Output of a DFT surrogate for known or invented materials (not first-principles results).

ML-r2SCAN with spin–orbit coupling predicts that H14C4Se7O5 [P-1, triclinic] has a conduction spin splitting coefficient α of 0.0000 eV Å.
ML-r2SCAN with spin–orbit coupling gives CuH36PtC32N6 [Cmcm] a conduction spin splitting coefficient α of 0.0000 eV Å.
ML-r2SCAN with spin–orbit coupling gives BiOF [Pmmn, orthorhombic] a conduction spin splitting coefficient α of 0.0000 eV Å.
ML-r2SCAN with spin–orbit coupling predicts that the rubidium gallium sulfide Rb3GaS3 [P2_1/m, monoclinic] has a conduction spin splitting coefficient α of 0.0000 eV Å.